# Estimates from a network trained on simulations for materials that may not exist (not calculations)

SiNbOxNy glass (Si:Nb = 64:36, O:N = 95:5); ML-r²SCAN with HSE06's shift (remark: a learned potential made the glass; this method failed a lab check); predicted Tauc gap: 4.3 eV
amorphous Ba61Ti30Ir9 oxide; ML-r²SCAN with HSE06's shift (remark: a learned potential made the glass; this method failed a lab check); predicted Tauc gap: 4.2 eV
amorphous Si92Zr8 oxynitride with 52% N; ML-r²SCAN with HSE06's shift (remark: a learned potential made the glass; this method failed a lab check); predicted Tauc gap: 3.9 eV
Nb0.51La0.49O2.01 glass; ML-r²SCAN with HSE06's shift (remark: a learned potential made the glass; this method failed a lab check); predicted Tauc gap: 4.6 eV
B0.67Al0.22Ge0.08P0.03O1.57 glass; ML-r²SCAN with HSE06's shift (remark: a learned potential made the glass; this method failed a lab check); predicted Tauc gap: 6.4 eV
SiMgOxNy glass (Si:Mg = 71:29, O:N = 48:52); ML-r²SCAN with HSE06's shift (remark: a learned potential made the glass; this method failed a lab check); predicted Tauc gap: 5.0 eV
amorphous Al45Zr29B18Si8 oxide; ML-r²SCAN with HSE06's shift (remark: a learned potential made the glass; this method failed a lab check); predicted Tauc gap: 5.5 eV
Zr0.53Y0.47O1.765 glass; ML-r²SCAN with HSE06's shift (remark: a learned potential made the glass; this method failed a lab check); predicted Tauc gap: 5.2 eV